Zr2In7Ni5Sn (P4/mmm) / ML-r2SCAN meta-GGA / colour CIELAB (L*): 77.7
Zr3PtAu2Al3 (P-62m) / ML-r2SCAN meta-GGA / colour CIELAB (L*): 77.0
MoMnIrSi (R-3m) / ML-r2SCAN meta-GGA / colour CIELAB (L*): 78.0
Sc2Ir2Si (C2/c) / ML-r2SCAN meta-GGA / colour CIELAB (L*): 72.4
La8AsTe3S3 (R-3m) / ML-r2SCAN+rVV10 / colour CIELAB (L*): 53.5
NaLu5Fe12Ge12 (Cmmm) / ML-r2SCAN meta-GGA / colour CIELAB (L*): 75.0
Hf2MnTc2Ni2Rh (Cm) / ML-r2SCAN meta-GGA / colour CIELAB (L*): 79.9
Ca2Pt5Si3 (Ibam) / ML-r2SCAN meta-GGA / colour CIELAB (L*): 78.3
Zr4SiC3 (P63/mmc) / ML-r2SCAN meta-GGA / colour CIELAB (L*): 76.1
SrPd6Pt6 (Immm) / ML-r2SCAN meta-GGA / colour CIELAB (L*): 84.0
Pd5Pt2Zr4 (C2/m) / ML-r2SCAN meta-GGA / colour CIELAB (L*): 74.0
La3Ti9Si9Ge4 (P-6) / ML-r2SCAN meta-GGA / colour CIELAB (L*): 76.4
BaNb14V7Sn9Rh2 (Ama2) / ML-r2SCAN meta-GGA / colour CIELAB (L*): 79.4
AuIn2S4 (P3m1) / ML-r2SCAN+rVV10 / colour CIELAB (L*): 53.1
Sr2CuRuSn4 (Amm2) / ML-r2SCAN meta-GGA / colour CIELAB (L*): 72.5
NpKF (I-4m2) / ML-r2SCAN meta-GGA / colour CIELAB (L*): 69.8